Machine-learning estimates, not calculations

Formula, Method, Remark, Work of separation W_sep [J/m²]
I-42d SiO2(101) on I-42d CuGaS2(101), ML-predicted r2SCAN+rVV10, -, 1.73
ZnSe(111)B covered by ZrTe2(0001), ML-predicted r2SCAN+rVV10, this method failed a lab check: work of separation, 0.41
Pmmn RuB2(001) on Pnma MoGe2(001), ML-predicted r2SCAN+rVV10, -, 3.96
AgMg(110)/Pd2Si(0001) interface, ML-predicted r2SCAN+rVV10, "this method has passed no lab check, and failed one on pairs that react", 2.4
RbTbSe2(10-14) covered by V5Si3(110), ML-predicted r2SCAN+rVV10, this method failed a lab check: work of separation, 1.32
Mo(110) covered by Y2BiO2(103), ML-predicted r2SCAN+rVV10, -, 2.28
Cr(111) covered by PdGe(101), ML-predicted r2SCAN+rVV10, -, 3.68
R-3 MgPdF6(0001) on Pnnm FeSe2(001), ML-predicted r2SCAN+rVV10, -, 1.48
Cu(001) on IrO2(100) (rutile structure), ML-predicted r2SCAN+rVV10, "this method has passed no lab check, and failed one on pairs that react", 2.64
C2/m CuAl(001) on I-42d CuInTe2(001), ML-predicted r2SCAN+rVV10, this method failed a lab check: work of separation, 1.56
Sc5Si3(0001) covered by HfRu(111), ML-predicted r2SCAN+rVV10, -, 4.65
Mg2Si(111) covered by rhombohedral LaAlO3(01-12), ML-predicted r2SCAN+rVV10, -, 1.2
I4/mmm NbGa3(001) on P-3m1 Tm2O2S(0001), ML-predicted r2SCAN+rVV10, this method failed a lab check: work of separation, 1.4
Ti(0001)/brookite-structured TiO2(001) interface, ML-predicted r2SCAN+rVV10, this method failed a lab check: a work of adhesion's change between two substrates, 3.55
R-3c Ni3C(11-23) on R-3m GaGeTe(0001), ML-predicted r2SCAN+rVV10, this method failed a lab check: work of separation, 1.1
AgBr(100) covered by MgH2(100), ML-predicted r2SCAN+rVV10, -, 0.43